Predictions of a model fitted to DFT for possibly hypothetical materials (not simulated directly):

formula; symmetry; functional; predicted band gap [eV]
ScOs2In; Fm-3m; ML-r2SCAN meta-GGA; 0.00
Eu1 Li1 O6 Ti2; Pmc21, orthorhombic; ML-r2SCAN meta-GGA; 0.45
Al1 S6 Y3; Cmc21, orthorhombic; ML-r2SCAN+D4; 2.66
Ni10 Si1 Zn2; Fmmm, orthorhombic; ML-r2SCAN meta-GGA; 0.00
Au2 Ga4 In2 Pd7 Sb1; Pmmn, orthorhombic; ML-r2SCAN meta-GGA; 0.00
C9 Nb20 O10 Se6; P-3m1, trigonal; ML-DFT (PBEsol); 0.00
C6 Co1 K3 O6; P21/c, monoclinic; ML-r2SCAN meta-GGA; 3.53
Ni5 P1; P-1, triclinic; ML-r2SCANh; 0.00
Ti4Zn2O; C2/m; ML-DFT (PBEsol); 0.00
YMgAlB6; Pmma; ML-r2SCAN+rVV10; 0.00
ordered In0.6Ga0.4Bi6B6; Pma2, orthorhombic; ML-r2SCAN meta-GGA; 0.00
Ac2 O11 Te3 W1; P21/c, monoclinic; ML-r2SCAN meta-GGA; 3.08